Surrogate-model predictions

estimated r2SCAN+rVV10 predicts that ZrO₂(100) (polar orthorhombic hafnia type) covered by Ca(111) (remark: this method failed a lab check: a work of adhesion's change between two substrates) has an interfacial work of separation of 1.7 J/m2.
estimated r2SCAN+rVV10 predicts that trigonal La₂O₃(0001)/cubic BaO(100) has an interfacial work of separation of 0.5 J/m2.
estimated r2SCAN+rVV10 predicts that bcc Ta(100)/orthorhombic Ca₂Si(001) (remark: this method failed a lab check: work of separation) has an interfacial work of separation of 1.9 J/m2.
estimated r2SCAN+rVV10 gives NiAs-type RhTe(10-10)/rock-salt ErAs(100) an interfacial work of separation of 0.8 J/m2.
estimated r2SCAN+rVV10 gives P4/mmm CoPt(001) on Fm-3m Fe3Al(100) an interfacial work of separation of 5 J/m2.
estimated r2SCAN+rVV10 predicts that orthorhombic perovskite-structured LaGaO₃(100) covered by TiN(001) (remark: this method failed a lab check: a work of adhesion's change between two substrates) has an interfacial work of separation of 1.8 J/m2.
estimated r2SCAN+rVV10 predicts that hexagonal PtSn(10-10)/triclinic Nb₂Se₉(001) (remark: this method failed a lab check: work of separation) has an interfacial work of separation of 0.5 J/m2.
estimated r2SCAN+rVV10 predicts that P63mc GaN(11-20) on Pnma Ca2GeO4(100) has an interfacial work of separation of 1.2 J/m2.
estimated r2SCAN+rVV10 predicts that cubic CeO₂(111)/tetragonal CuInS₂(101) has an interfacial work of separation of 0.7 J/m2.
estimated r2SCAN+rVV10 predicts that skutterudite IrAs₃(100)/cubic MgSe(100) has an interfacial work of separation of 0.4 J/m2.
estimated r2SCAN+rVV10 predicts that orthorhombic NiGe(001)/orthorhombic BaCO₃(100) (remark: this method failed a lab check: work of separation) has an interfacial work of separation of 0.5 J/m2.
estimated r2SCAN+rVV10 predicts that Cu(111) on ZrC(110) (rock salt structure) (remark: this method has passed no lab check, and failed one on pairs that react) has an interfacial work of separation of 3.4 J/m2.